Estimates, from a fitted model

compound | ML-estimated bandgap [eV]
InSi3N5: 3.88
Nd3Ge2S8Br: 2.59
Y3AgSnSe7: 1.69
BaO24P6Ti4: 3.50
Li5Al0.2In0.8S4: 3.74
Rb0.06Cs0.94PbI3 (Pnma): 1.87
Ag0.8K0.2AlO2: 3.34
In4AgBiS8: 1.48
SrBi0.32Cr0.68O2: 1.27
KCeCdSe3: 2.28
Cd2Fe4In4Se9Te3: 1.18
GeGa6S10: 3.04
LiErTe2: 1.86
Rb6SeI4: 3.51
Ag2HgSnS4: 1.38
Tb2GeO4 (Fd-3m): 3.47
In2P2H2O9: 5.10
Si0.94Ge0.06O2: 8.08
In8.9Bi17.1S38: 1.33
Cd0.8Zn0.2Ga2S4: 3.44
Cs2Ga2Se4.9S0.1: 2.23
AgBMo2O8: 2.46
Cd3N2: 0.41
RbGd0.02Y0.98Te2O6 (Pnma): 3.67